Estimates for ideal, clean interfaces

Within ML-estimated r2SCAN+rVV10, the scandium monotelluride (10-13) (P6$_3$/mmc)/palladium(110) (Fm-3m) interface is found to have a work of separation of 3.87 J m-2. Within ML-estimated r2SCAN+rVV10, the silver aluminum telluride (101) (I-42d)/Na$_3$OCl(110) (Pm-3m) interface is found to have a work of separation of 0.55 J m-2. Within ML-estimated r2SCAN+rVV10, the iridium(110) (Fm-3m)/YPt$_2$(111) (Fd-3m) interface is found to have a work of separation of 4.78 J m-2. the Nb$_2$B$_3$(010) (Cmcm)/copper diselenide (001) (Pnnm) interface was studied in ML-estimated r2SCAN+rVV10, where its work of separation equals 3.34 J m-2. Within ML-estimated r2SCAN+rVV10, the Na$_4$OI$_2$(001) (I4/mmm)/molybdenum disulfide (0001) (P6$_3$/mmc) interface is found to have a work of separation of 0.24 J m-2. Within ML-estimated r2SCAN+rVV10, the La$_2$BiO$_2$(101) (I4/mmm)/SrZn$_2$P$_2$(0001) (P-3m1) interface (remark: this method failed a lab check: work of separation) is found to have a work of separation of 0.93 J m-2. Within ML-estimated r2SCAN+rVV10, the Mg$_3$NF$_3$(100) (Pm-3m)/silver aluminum sulfide (101) (I-42d) interface is found to have a work of separation of 0.82 J m-2. the strontium chloride (110) (Fm-3m)/cadmium tin arsenide (110) (I-42d) interface was studied in ML-estimated r2SCAN+rVV10, where its work of separation equals 0.33 J m-2.